1. LuPd(110) (Pm-3m)/tungsten carbide (10-10) (P-6m2) interface: ML-r2SCAN+rVV10 (remark: this method failed a lab check) ideal work of separation (W_sep) 3.59 J m⁻²
2. gallium-silicon-selenium glass (7 at.% Ga, 15 at.% Si and 78 at.% Se): an ML model of a learned potential mass per unit volume 3.72 g/cm^3
3. Ca5Zr2VCo5As5O24 (P-1), neutral missing O atom, O-rich limit: ML-r2SCAN meta-GGA formation energy E_f 3.62 eV
4. TmCoB4 (Pbam): ML-r2SCAN meta-GGA ħω_p 2.55 eV